| formula | system | theory | remark | result |
|---|---|---|---|---|
| MgB₂(0001) contact on ZnSe(110) | - | ML-r²SCAN+rVV10 with HSE06 band edges | this method failed a lab check | Schottky barrier to the valence band 1.86 eV |
| andalusite (Al₂SiO₅) | calculated at 300 K | ML-DFT-r2SCAN | - | κph 11.0 W/m-K |